Neural-network predictions for materials that may not exist (not simulated directly)

Within ML-r2SCAN, Al6In5Mo in R3m is found to have a K/G of 2.34.

Bi5GaF6 in R32 was studied in ML-HSE06, where its optical refractive index equals 2.87.

HfGaFe4Ir4Rh6 in P3m1 was studied in ML-r2SCAN, where its cohesive energy (E_coh) equals 5.89 eV atom⁻¹.

Within ML-r2SCAN+U, Te5TiV4 in I4/m is found to have a maximum local moment m_max of 2.53 μ_B.

Within ML-r2SCAN, Rh3Ti5 in P4/mmm is found to have a volume-normalized absorption cross section of a small nanosphere in water (700–1350 nm) of 4.10 μm²/μm³.

Ga4IrTiY2 in Amm2 was studied in ML-r2SCAN, where its stiffness coefficient c66 equals 90.8 GPa.

Within ML-r2SCAN, CuHf4Sn3 in Pmmm is found to have an atomic volume of 20.5 Å3/atom.

Within ML-r2SCAN shifted to the HSE06 gap, F10FrLu3 in P3m1 is found to have a long-wavelength index of refraction of 1.556.

A Ba-for-K substitution in Ga2K2STe3 in C2 (at the defect's most favorable μ limit) was studied in ML-r2SCAN+rVV10 with HSE06 band edges (remark: further charges may be stable), where its ΔEf(q = +1) with the Fermi energy at the VBM equals -0.72 eV.

AgPdRhZn in F-43m was studied in ML-r2SCAN, where its electronic density of states at the Fermi level N(EF) equals 0.572 per eV per atom.

Sr2VPF6 in Cc was studied in ML-r2SCAN+U shifted to the HSE06 gap, where its Abbe coefficient equals 10.4.

AlBaNa2Pd4 in R-3m was studied in ML-r2SCAN, where its DOS(EF) equals 0.351 per eV per atom.

Within ML-r2SCAN+U shifted to the HSE06 gap, As2H2MnO7 in Cm is found to have a predicted absorption onset energy minus bandgap of 0.912 eV.

YCrSO6 in P-31c was studied in ML-r2SCAN+U, where its maximum local moment m_max equals 2.39 μ_B.

Pt(111) on top of Sc2O3(110) was studied in ML-r2SCAN+rVV10 (remark: this method failed a lab check), where its θc equals 109 deg.

AgNaS2Sc2Se2 in R-3m was studied in ML-HSE06, where its predicted minimum direct band gap equals 2.69 eV.

Within ML-r2SCAN+rVV10, tetragonal Mn2Au(001)/cubic ZrN(100) is found to have a contact potential difference of 2.01 eV.

ClCrLaO4 in C2/m was studied in ML-r2SCAN+U, where its cV(298 K) equals 0.471 J/(g K).

Ga3N2Y7 in Cmmm was studied in ML-r2SCAN, where its interband imaginary permittivity ε″ at 1 eV equals 18.4.

Within ML-r2SCAN, NiPd8V2 in C2/m is found to have a degree of spin polarisation at the Fermi energy of 12 %.

Within ML-r2SCAN+U, Mo2O8Re in C2/m is found to have a net magnetization of 0.002 T.

Within ML-r2SCAN, Al9Ir2La3 in Immm is found to have a cohesive energy per atom with spin-orbit coupling (SOC) of 4.69 eV atom⁻¹.

Al14NbAu in Cmmm was studied in ML-r2SCAN, where its interband imaginary permittivity ε″ at 0.75 eV equals 106.

Within ML-r2SCAN, CLiO3Se in R3 is found to have a maximum polar-mode LO frequency ωLO of 1526 cm^-1.